None of the values below was calculated or measured; each is a machine-learned estimate of what the named method would yield. Some random noise has been added.

With exchange and correlation described by surrogate HSE06, the neutral-pair binding energy (positive when the pair is more stable than its separate neutral parts) for the Br-on-N substitution immediately neighbouring the Mo interstitial in bulk hexagonal BN is about 2.0 eV.
The predicted complex binding energy (sum of the two neutral formation energies minus that of the neutral pair) for Nb at an interstitial site immediately neighbouring the H_i defect in wurtzite AlN, using surrogate HSE06, is 2.03 eV.
For wurtzite AlN containing the Mn_Al substitutional defect and a single H atom replacing N as nearest neighbours, we find the surrogate HSE06 binding energy (drop in energy from two distant neutral defects to one neutral pair) to be 1.22 eV.
Estimated binding energy (energy released when two neutral defects form a neutral pair) for the Mo_C substitutional defect with the Pd_i defect as its nearest neighbour in C (Fd-3m) (surrogate HSE06): 4.9 eV.
Applied to one F atom in an interstitial position and Ag at an interstitial site side by side in monoclinic HfO2 (remark: all defects neutral), surrogate HSE06 gives the pairwise binding energy as 4.09 eV.
For the nearest-neighbour pair of Bi occupying one P site and an interstitial Na atom in zinc-blende GaP, the surrogate HSE06 pair dissociation energy (energy needed to split the neutral pair into isolated neutral defects) is 0.71 eV.
[surrogate HSE06] The complex binding energy (sum of the two neutral formation energies minus that of the neutral pair) for a single C atom replacing O next to S on the O sublattice in Ga2O3 is about -0.2 eV.
At the surrogate HSE06 level, the defect-defect binding energy for a pair of adjacent defects in wurtzite ZnO comprising an interstitial Mo atom and substitutional Sb on the Zn site (remark: all defects neutral) is about 2.0 eV.
With surrogate HSE06, the pair binding energy (neutral charge states, negative if unbound) for the Co_Zn substitutional defect adjacent to an empty Zn lattice site in ZnS is 2.9 eV.
For reference, the surrogate HSE06 binding energy (neutral pair relative to its separate neutral parts, positive if bound) for Cu2O (Pn-3m) with the Pd_i defect sitting right next to the Sc interstitial is about 2.07 eV.
Surrogate HSE06 predicts the binding energy for a complex of the V_Sb defect and Ca substituting for Ga at nearest-neighbour separation in zinc-blende GaSb (remark: all defects neutral) to be about 2.00 eV.
The association energy (energy released on pairing, with all species neutral) for a pair of adjacent defects in bixbyite Sc2O3 comprising Al at a site normally held by Sc and one Bi atom in place of a host O atom, according to surrogate HSE06, is about 1.00 eV.
In surrogate HSE06, the binding energy (drop in energy from two distant neutral defects to one neutral pair) associated with one Te atom in place of a host O atom as a nearest neighbour of Al substituting for Si in α-quartz SiO2 is 1.6 eV.
System: Cu substituting for W paired with an extra Ta atom on the monolayer at nearest-neighbour distance in monolayer WS2; functional: surrogate HSE06; neutral-pair binding energy: about 5.7 eV.
